Estimates for ideal, clean interfaces

| Formula | Functional | Remark | W_sep [J m-2] |
|---|---|---|---|
| cubic LaRu2(100) on hexagonal yttrium diboride (11-20) | estimated r²SCAN+rVV10 | - | 3.5 |
| Ir(111) on YAlO3(100) (orthorhombic perovskite structure) | estimated r²SCAN+rVV10 | this method failed a lab check: a work of adhesion's change between two substrates | 1.45 |
| orthorhombic dimolybdenum carbide (111) on Chevrel-phase Mo3Te4(01-12) | estimated r²SCAN+rVV10 | - | 1.77 |
| orthorhombic dimolybdenum carbide (101) on bcc lithium(100) | estimated r²SCAN+rVV10 | - | 2.52 |
| orthorhombic hafnium disilicide (021) on cubic thorium mononitride (100) | estimated r²SCAN+rVV10 | - | 2.04 |
| perovskite calcium stannate (100) on monoclinic bismuth dioxide (100) | estimated r²SCAN+rVV10 | - | 0.8 |
| fcc palladium(110) on cubic trimolybdenum silicide (110) | estimated r²SCAN+rVV10 | - | 5.45 |
| hexagonal titanium(10-10) on cubic CoGa(110) | estimated r²SCAN+rVV10 | - | 4.35 |
| hexagonal cadmium sulfide (11-20) on orthorhombic Si2CN4(100) | estimated r²SCAN+rVV10 | - | 0.74 |
| P42/mnm RuO2(110) on R-3m Sr2NBr(10-11) | estimated r²SCAN+rVV10 | this method failed a lab check: work of separation | 1.38 |
| orthorhombic cobalt monoboride (210) on orthorhombic V6Si5(011) | estimated r²SCAN+rVV10 | - | 3.96 |
| P42/nmc ZrO2(100) on P63/mmc Li3P(0001) | estimated r²SCAN+rVV10 | - | 1.46 |